Values estimated by a neural network for real and hypothetical materials

When Rb2SnMo2Se2S9 [P3m1, no. 156] is calculated with ML-r²SCAN+rVV10 and r²SCAN, the highest polar longitudinal frequency is 487 cm-1. When NaLiGaRhF12 [P-4, no. 81] is calculated with ML-r²SCAN+U and HSE06, the highest polar longitudinal frequency is 721 cm-1. We ran ML-r²SCAN+rVV10 and r²SCAN on RbLi2VS4 [Ama2, no. 40] and found that its highest polar longitudinal frequency is 542 cm-1. When BaBe2P2 [P-3m1, no. 164] is calculated with ML-DFT-r2SCAN, the highest polar longitudinal frequency is 522 cm-1. When K2PO2N [Cmcm, no. 63] is calculated with ML-r²SCAN and r²SCAN+rVV10, the highest polar longitudinal frequency is 1283 cm-1. We ran ML-DFT-r2SCAN on SrScRhO4 [Pnma] and found that its highest polar longitudinal frequency is 690 cm-1. When BaMoO4 [I4_1/amd, no. 141] is calculated with ML-DFT-r2SCAN, the highest polar longitudinal frequency is 919 cm-1. When CuAlNF [I-42d, no. 122] is calculated with ML-r²SCAN and HSE06, the highest polar longitudinal frequency is 934 cm-1. When AgZn2AlS4 [I-42m, no. 121] is calculated with ML-DFT-r2SCAN, the highest polar longitudinal frequency is 469 cm-1. We ran ML-DFT-r2SCAN on KBa2Ta2VO9 [P-3m1] and found that its highest polar longitudinal frequency is 784 cm-1. When Tl2LaYS4 [Cc, no. 9] is calculated with ML-DFT-r2SCAN, the highest polar longitudinal frequency is 299 cm-1. We ran ML-r²SCAN+rVV10 and r²SCAN on BaPb3S4 [Cmmm] and found that its highest polar longitudinal frequency is 235 cm-1. When NdMn3Cr2O11 [P-4, no. 81] is calculated with ML-r²SCAN+U and HSE06, the highest polar longitudinal frequency is 791 cm-1. When BaIn2O4 [P4_122, no. 91] is calculated with ML-DFT-r2SCAN, the highest polar longitudinal frequency is 629 cm-1. We ran ML-DFT-r2SCAN on BaSrZn2H8 [I-4, no. 82] and found that its highest polar longitudinal frequency is 1579 cm-1. When wurtzite-stannite Ag2HgSnS4 is calculated with ML-r²SCAN and r²SCAN+rVV10, the highest polar longitudinal frequency is 356 cm-1.